Crystal & Method & Remark & Unrelaxed work of adhesion [J/m^2] \\
\hline
AlCo in contact with SiO$_{2}$ & ML-DFT-r2SCAN & a learned potential made the glass & 0.74 \\